Estimated by a model fitted to DFT

compound; theory; remark; interface separation energy [J/m2]
Cmcm HfSi2(001) on P63/mmc Ti(10-10); estimated r2SCAN+rVV10; -; 4.1
Fm-3m LaMg3(100) on Fm-3m PbS(100); estimated r2SCAN+rVV10; this method failed a lab check: work of separation; 1.68